Estimates, from a fitted model

# ML-estimated θ_D [K]; ML-estimated melting point [K]
Pm-3n Cr3Rh: 460 1784
CuRuP: 360 1430
RuIn2: 310 1379
TaRe13: 360 3165
Nb20.4Rh5.65Ir0.05Ge3.9: 380 2071
I4/mcm Ta5AlN2: 350 2547
MgAg2O2: 280 1404
Ba3KV2O9: 310 1739
PrGe4Au2: 230 1064
CaAlGe: 290 1337
Sr0.58Ni0.036Rh0.324S2: 280 1257
EuRuSn: 220 1466
FeSnTe3: 160 917
Ni5As3Br19: 140 604
Cr6HoSi6: 630 1752
Ba0.42Ni4Sb10.28Si1.72: 270 1063
LaCu0.2K0.2Te2: 190 1500
NiSc3Ag12: 250 1217
ErRuSb3: 240 1508
Pa-3 Ir0.485Sn0.485Te2: 190 1177
Ba2MnZn2P2O2: 280 1529
YbLuCu4: 220 1075
SrAl12Cu2Si5Ir3: 420 1462
Al6Ru6Y: 420 1995
Ba2Fe5AgTe6Se2: 180 1241
GaB3: 740 1328
LuInN: 260 1768
Zn0.25Ga0.75: 290 398
Lu3Si6Ni6AgPd3: 330 1539
CaAgPb: 190 1094
Na3P7: 290 754
Sc2Ag3Ge5: 320 1146